crystal	space group	system	theory	result
Y8Cu2Ag3	C2/m	-	ML-DFT-r2SCAN	average volume per atom 25.9 A^3/atom
MgCo7Rh24	Pmn21	-	ML-DFT-r2SCAN	energy gain of the FM state over the most stable alternative spin configuration 5 meV per magnetic atom
Cu5SbAl2	I4/mmm	-	ML-DFT-r2SCAN	Debye temperature 305 K
La5MgZn6	Immm	-	ML-DFT-r2SCAN	⟨ε2^inter⟩ (800–2500 nm) 44.1
RbH(100)/GaGeTe(0001) interface, fit 2	-	-	ML-r2SCAN+rVV10 with HSE06 band edges	ΔEc (film relative to the substrate) 3.14 eV
Cd2GaSbO6	R3	absolute temperature 300 K	ML-DFT-r2SCAN	lattice thermal conductivity along the c axis 5.6 W/mK
PbNbO3F	P-1	absolute temperature 300 K	ML-DFT-r2SCAN	median relaxation time of heat-carrying phonons 1.66 ps
MoAl12	P6/mmm	-	ML-DFT-r2SCAN	largest local moment 0.337 μ_B